Compound & Method & Remark & Result \\
\hline
film of Ba0.9Sc0.1O1.05 on GaN & ML-r2SCAN with hybrid band edges & a learned potential made the glass; this method failed a lab check & barrier height for electrons going from GaN to Ba0.9Sc0.1O1.05 0.9 eV \\
film of B0.7Si0.3ON0.43 on GaAs & ML-r2SCAN with hybrid band edges & a learned potential made the glass; this method failed a lab check & barrier height for electrons going from GaAs to B0.7Si0.3O1N0.43 3.9 eV \\
amorphous GaYO3 on Ge & ML-r2SCAN with hybrid band edges & a learned potential made the glass; this method failed a lab check & barrier height for electrons going from Ge to GaYO3 1.7 eV \\
film of Ti0.6Tb0.4O1.8 on 4H-SiC & ML-r2SCAN with hybrid band edges & a learned potential made the glass; this method failed a lab check; 4f levels left out & barrier height for electrons going from 4H-SiC to Ti0.6Tb0.4O1.8 -0.3 eV \\